Approximate values from a learned model for real and hypothetical materials (not simulated directly)

compound; theory; interface energy [J/m²]
ZrVSi on Ga2AsP(001); ML-r²SCAN; -0.1